Estimated by a model fitted to DFT

ML-DFT-HSE06 predicts that As on Si's site next to S on Si's site in 4H-SiC (P63mc) has a pair binding energy (> 0 is attractive) for As(Si)⁺ + S(Si)⁺ ⇌ (As(Si)–S(Si))²⁺ of -0.28 eV.
ML-estimated DFT-HSE06 predicts that As on Al's site next to C on O's site in α-Al2O3 (R-3c) has a pair binding energy (> 0 is attractive) for Fermi energy at the conduction band edge of -0.34 eV.
ML-predicted DFT-HSE06 predicts that a F–C defect pair (F(i)–C(In)) in c-indium sesquioxide has a pair binding energy (> 0 is attractive) for neutral defects of 2.71 eV.
ML-DFT-HSE06 gives Zr on La's site next to interstitial H in hexagonal La2O3 (P-3m1) a pair binding energy (> 0 is attractive) for Zr(La)⁺ + H(i)⁻ ⇌ (Zr(La)–H(i))⁰ of 0.43 eV.
ML-predicted DFT-HSE06 gives C on Hf's site next to Sn on Hf's site in monoclinic HfO2 (P21/c) a pair binding energy (> 0 is attractive) for C(Hf)⁺ + Sn(Hf)⁰ ⇌ (C(Hf)–Sn(Hf))⁺ of 0.46 eV.
ML-estimated DFT-HSE06 predicts that a Na–As defect pair (NaGa–AsGa) in gallium(III) arsenide (GaAs) has a pair binding energy (> 0 is attractive) for As(Ga)⁰ + Na(Ga)²⁻ ⇌ (As(Ga)–Na(Ga))²⁻ of 0.24 eV.
ML-estimated DFT-HSE06 gives C on N's site next to interstitial Na in β-Si3N4 (P63/m) a pair binding energy (> 0 is attractive) for neutral defects of 4.13 eV.
estimated DFT-HSE06 predicts that a C–Ag defect pair (CTi–AgSr) in tetragonal strontium titanium oxide (I4/mcm, #140) has a pair binding energy (> 0 is attractive) for Fermi energy at the conduction band edge of 0.24 eV.
estimated DFT-HSE06 predicts that a Mg–F defect pair (MgGe–FO) in α-quartz germanium oxide (P3_121, #152) has a pair binding energy (> 0 is attractive) for F(O)⁺ + Mg(Ge)⁰ ⇌ (F(O)–Mg(Ge))⁺ of 1.55 eV.
surrogate DFT-HSE06 predicts that a Co–Al defect pair (CoC–AlC) in cubic diamond (carbon) has a pair binding energy (> 0 is attractive) for neutral defects of 2.41 eV.
ML-DFT-HSE06 predicts that a H–vacancy defect pair (H(i)–v(Si)) in alpha-quartz silicon dioxide has a pair binding energy (> 0 is attractive) for v(Si)⁰ + H(i)⁺ ⇌ (v(Si)–H(i))⁺ of 1.47 eV.
surrogate DFT-HSE06 gives Cl on N's site next to Sc on Ga's site in wurtzite GaN (P63mc) a pair binding energy (> 0 is attractive) for Fermi energy at the valence band edge of 0.18 eV.
surrogate DFT-HSE06 predicts that a Zn–Re defect pair (ZnGe–ReGe) in germanium (Ge) has a pair binding energy (> 0 is attractive) for Re(Ge)²⁺ + Zn(Ge)²⁻ ⇌ (Re(Ge)–Zn(Ge))⁰ of 1.46 eV.
surrogate DFT-HSE06 gives a Mn–Hf defect pair (MnMg–HfMg) in magnesia (MgO) a pair binding energy (> 0 is attractive) for Hf(Mg)⁰ + Mn(Mg)⁰ ⇌ (Hf(Mg)–Mn(Mg))⁰ of 0.98 eV.
surrogate DFT-HSE06 predicts that S on Mo's site next to interstitial Na in 2H-MoS2 (P63/mmc) has a pair binding energy (> 0 is attractive) for S(Mo)⁰ + Na(i)⁺ ⇌ (S(Mo)–Na(i))⁺ of 0.27 eV.
ML-estimated DFT-HSE06 gives a N–Mn defect pair (N(i)–Mn(B)) in boron nitride (BN) (F-43m, #216) a pair binding energy (> 0 is attractive) for Mn(B)⁻ + N(i)⁻ ⇌ (Mn(B)–N(i))²⁻ of 0.55 eV.
surrogate DFT-HSE06 gives Nb on Zr's site next to Nb on Zr's site in monoclinic ZrO2 (P21/c) a pair binding energy (> 0 is attractive) for Nb(Zr)⁻ + Nb(Zr)⁰ ⇌ (Nb(Zr)–Nb(Zr))⁻ of 0.15 eV.
ML-DFT-HSE06 predicts that a La–Ca defect pair (LaHf–CaZr) in HZO (HfZrO4) (Pc, #7) (ordered alloy phase) has a pair binding energy (> 0 is attractive) for Ca(Zr)⁰ + La(Hf)²⁺ ⇌ (Ca(Zr)–La(Hf))²⁺ of 0.69 eV.
ML-estimated DFT-HSE06 predicts that a Li–Ga defect pair (Li(i)–Ga(i)) in β-gallia (C2/m, #12) has a pair binding energy (> 0 is attractive) for neutral defects of -0.02 eV.
ML-estimated DFT-HSE06 gives a Na–Ca defect pair (NaIn–CaIn) in IGZO (InGaZnO4) (P2/m, #10) (ordered alloy phase) a pair binding energy (> 0 is attractive) for Ca(In)⁻ + Na(In)²⁻ ⇌ (Ca(In)–Na(In))³⁻ of -0.78 eV.
ML-estimated DFT-HSE06 predicts that a Li–Ga defect pair (Li(i)–Ga(Al)) in aluminum nitride (AlN) has a pair binding energy (> 0 is attractive) for Ga(Al)⁰ + Li(i)⁺ ⇌ (Ga(Al)–Li(i))⁺ of 0.08 eV.
ML-estimated DFT-HSE06 gives a H–Hf defect pair (H(i)–Hf(Zn)) in zinc(II) selenide (ZnSe) a pair binding energy (> 0 is attractive) for neutral defects of 1.96 eV.
ML-estimated DFT-HSE06 predicts that vanadium at an interstitial site paired with a C dopant on a P site in gallium(III) phosphide (GaP) has a pair binding energy (> 0 is attractive) for C(P)⁻ + vanadium(i)²⁺ ⇌ (C(P)–vanadium(i))⁺ of 1.15 eV.
estimated DFT-HSE06 predicts that N on Si's site next to Pd on Si's site in diamond cubic Si (Fd-3m) has a pair binding energy (> 0 is attractive) for Fermi energy at the valence band edge of 1.09 eV.